# Estimates from a network trained on simulations for known or invented materials

Compound  Method  Remark  Schottky barrier height for electrons [eV]
monolayer PbI2 on Rh(110)  ML-r²SCAN+rVV10 with HSE06 band edges  this method failed a lab check  0.86